Properties predicted by machine learning for possibly hypothetical materials

* strontium platinum silver antimonide Sr2Pt3AgSb4 (space group P-4m2): ML-r²SCAN estimated E_g 0.00 eV
* interface of InAs0.625P0.1875Sb0.1875 with CdS0.3125Se0.6875 on GaSb(001): ML-HSE06 + SOC (remark: this method failed a lab check) CBM of the second layer relative to the first layer 0.22 eV